Estimates for ideal, clean interfaces

crystal & functional & remark & result \\
\hline
1T-PtTe$_{2}$(0001) grown on hexagonal La(0001) & ML-r2SCAN+rVV10 & - & interface separation energy 2.04 J/m2 \\
Chevrel-phase Mo$_{3}$Te$_{4}$(10$\bar{1}$1) grown on tetragonal MgH$_{2}$(110) & ML-r2SCAN+rVV10 & this method failed a lab check: work of separation & interface separation energy 0.62 J/m2 \\
Sc(0001) coating on ζ-Fe2N-type Mo$_{2}$C(110) & ML-r2SCAN+rVV10 & this method has passed no lab check, and failed one on pairs that react & work of interfacial separation per unit area 4.02 J/m2 \\
Pm-3n W(100) on P42/n Zr3Ge(100) & ML-r2SCAN+rVV10 & - & interface separation energy 4.56 J/m2 \\
cubic CdTe(100) grown on cubic Rb$_{2}$O(100) & ML-r2SCAN+rVV10 & - & interface separation energy 0.53 J/m2 \\
trigonal BiPO$_{4}$(10$\bar{1}$0) grown on rock-salt CdO(100) & ML-r2SCAN+rVV10 & - & interface separation energy 0.92 J/m2 \\
orthorhombic HfTe$_{5}$(010) grown on hexagonal TaSi$_{2}$(10$\bar{1}$1) & ML-r2SCAN+rVV10 & - & interface separation energy 1 J/m2 \\
cubic ZnSe(110) grown on tetragonal ZnF$_{2}$(110) & ML-r2SCAN+rVV10 & - & interface separation energy 0.32 J/m2 \\
NiAs-type RhTe(10$\bar{1}$0) grown on orthorhombic PtSi(011) & ML-r2SCAN+rVV10 & - & interface separation energy 1.94 J/m2 \\
orthorhombic ZnSb(100) grown on orthorhombic Si$_{2}$N$_{2}$O(110) & ML-r2SCAN+rVV10 & - & interface separation energy 0.9 J/m2 \\
tetragonal Ta$_{2}$Si(112) grown on orthorhombic SrCO$_{3}$(100) & ML-r2SCAN+rVV10 & this method failed a lab check: work of separation & interface separation energy 1.32 J/m2 \\
NiAs-type RhTe(10$\bar{1}$0) grown on cubic Ca(100) & ML-r2SCAN+rVV10 & - & interface separation energy 2.28 J/m2 \\
rock-salt LuN(100) grown on cubic C(110) & ML-r2SCAN+rVV10 & - & interface separation energy 1.8 J/m2 \\
cubic AgSbF$_{6}$(110) grown on rhombohedral AlF$_{3}$(10$\bar{1}$4) & ML-r2SCAN+rVV10 & - & interface separation energy 0.82 J/m2 \\
hexagonal TaSi$_{2}$(0001) grown on tetragonal Cu$_{2}$S(101) & ML-r2SCAN+rVV10 & this method failed a lab check: work of separation & interface separation energy 2 J/m2 \\
cubic ScSb(100) grown on cubic PbS(110) & ML-r2SCAN+rVV10 & this method failed a lab check: work of separation & interface separation energy 0.84 J/m2 \\